# Surrogate-model predictions for known or invented materials

Compound  Symmetry  System  Theory  Remark  Result
CaIr₂Zn₅  Immm, no. 71  -  ML-DFT (r2SCAN)  -  plasma frequency 4.63 eV
Cs₆Zr₃I₄Br₈Cl₆  P-1, no. 2  -  ML-r2SCAN+rVV10  -  mean electron effective mass 5.5 electron masses
LiNaO₂  P2₁/c, no. 14  -  ML-hybrid DFT (HSE06)  -  estimated band gap 4.68 eV
Be₁₅Ti₁₆OsO₄₈  R3, no. 146  -  ML-DFT (r2SCAN)  -  estimated band gap 1.00 eV
NiTaSi glass (atomic ratio Ni:Ta:Si = 53:8:39)  -  -  ML-DFT (r2SCAN)  a learned potential made the glass; the modulus is about 15% above a fully relaxed glass's  Young's modulus 158 GPa
Pd₅Au₂Sn  C2/m, no. 12  -  ML-DFT (r2SCAN)  -  plasma frequency 4.77 eV
Cu₃Ag₇RhAu₂  C2/m, no. 12  -  ML-PBEsol with spin–orbit coupling  -  resistivity at 300 K 6.0 μΩ cm
Ca₁₅.₂Ga₉.₂Si₈.₈Ge₆.₈O₆₀.₁ glass  -  -  ML-r2SCAN+rVV10  a learned potential made the glass  Young's modulus 75 GPa
(1 0 3)-oriented RbNi₅SbP₂ surface  I4/mmm, no. 139  -  ML-DFT (r2SCAN)  -  surface energy 0.75 J/m²
interface of Al₀.₇₅In₀.₂₅As with In₀.₅Al₀.₂₅Ga₀.₂₅As₀.₃₁₂₅P₀.₆₈₇₅ (substrate: Cd₀.₁₂₅Mg₀.₈₇₅Se(110))  -  -  ML-HSE06 with spin–orbit coupling  this method failed a lab check  electron barrier from the first layer into the second -0.36 eV
DyZnPO  R-3m  (01-18) surface  ML-DFT (r2SCAN)  -  surface energy 0.83 J/m²
CuInSe₂(110) covered by TiW(110) [bcc (110)]  -  -  ML-r2SCAN+rVV10  this method failed a lab check  work of separation 2.61 J/m²